Short answer: ML-estimated band gap E_g of BaYCsTe3 is 2.6 eV.

Short answer: ML-estimated band gap E_g of WS1.26Te0.74 is 1.6 eV.